Estimates, from a fitted model

Each compound, then its ML-estimated high-frequency dielectric constant
Ga1 In1 S1 Se3 Zn1 | 6.2
Br3 Sc1 | 3.78
Ag2 Cd1 S4 Si1 | 5.5
Si1 Sm4 Te8 | 10.5
P12OsRu4 | 15.4
BeAu0.04As1.96 | 11.2
Al1 Li1 O8 Se2 | 2.92
C1 F2 Ga2 (P-3m1) | 4.32